Properties predicted by machine learning for possibly hypothetical materials (not simulated directly)

At the ML-r2SCAN meta-GGA level, La3Ag7Pd2 in R-3m, no. 166 shows a transverse sound speed of 1.57 km/s.

According to ML-r2SCAN+rVV10, In2BiSbS4 in P2/m, no. 10 has a transverse sound speed of 2.10 km/s.